Estimates for ideal, clean interfaces

Crystal, Functional, Remark, Work of separation [J/m²]
WB2(0001) on top of BaS3(100), ML-estimated r²SCAN+rVV10, this method failed a lab check: work of separation, 4.2
Hf3AlN(001) on top of Zr2Se(010), ML-estimated r²SCAN+rVV10, -, 2.8
SiC(110) [F-43m] on top of BaZrO3(100), ML-estimated r²SCAN+rVV10, -, 2.5
Ca(110) on top of Sc5Si3(10-10), ML-estimated r²SCAN+rVV10, -, 1.6
TaBO4(110) on top of monoclinic ZrO2(110), ML-estimated r²SCAN+rVV10, -, 1.5
P-6m2 MoP(10-10) on I-42d CuAlTe2(110), ML-estimated r²SCAN+rVV10, this method failed a lab check: work of separation, 0.8
NdOBr(001) on top of Cu3NbSe4(100), ML-estimated r²SCAN+rVV10, -, 0.5
Im-3m Ir3Ge7(100) on Pm-3m PbTiO3(100), ML-estimated r²SCAN+rVV10, this method failed a lab check: work of separation, 1
Pd7Se4(010) on top of Ba2NF(01-12), ML-estimated r²SCAN+rVV10, this method failed a lab check: work of separation, 1.4
film of Pt3Sn(111) on WC-terminated W2C(110), ML-estimated r²SCAN+rVV10, "this method has passed no lab check, and failed one on pairs that react", 3.7
film of Nb(110) on CaO(001), ML-estimated r²SCAN+rVV10, this method failed a lab check: a work of adhesion's change between two substrates, 1.1
cubic CdSe(111)A on top of LiI(111), ML-estimated r²SCAN+rVV10, -, 0.6
Ti2O(01-11) on top of GeSe(100), ML-estimated r²SCAN+rVV10, this method failed a lab check: work of separation, 1.8
film of CoAl(110) on Sr-terminated SrVO3(001), ML-estimated r²SCAN+rVV10, "this method has passed no lab check, and failed one on pairs that react", 1.1
NiAl(110) on top of Sr4P2O(101), ML-estimated r²SCAN+rVV10, this method failed a lab check: work of separation, 1.2
perovskite CaSnO3(100) on top of CdZnTe2(100) [zincblende (110)], ML-estimated r²SCAN+rVV10, -, 0.5
CuAl(11-2) on top of MoGe2(001), ML-estimated r²SCAN+rVV10, -, 3.3
Pbcn W2C(010) on Fm-3m K2S(111), ML-estimated r²SCAN+rVV10, this method failed a lab check: work of separation, 1.1
LaSn3(111) on top of CdBr2(0001), ML-estimated r²SCAN+rVV10, this method failed a lab check: work of separation, 0.4
Pt2Si(112) on top of LaPt2(100), ML-estimated r²SCAN+rVV10, -, 3.2
film of Pt(111) on C54-type TiSi2(111), ML-estimated r²SCAN+rVV10, "this method has passed no lab check, and failed one on pairs that react", 4.1
I4/mmm TiAl3(112) on Cmcm YGe(001), ML-estimated r²SCAN+rVV10, -, 1.9
HfB2(11-20) on top of Sr2Sn(001), ML-estimated r²SCAN+rVV10, this method failed a lab check: work of separation, 1.9
Ti(0001) on SrO(110) (rock salt structure), ML-estimated r²SCAN+rVV10, this method failed a lab check: a work of adhesion's change between two substrates, 2.3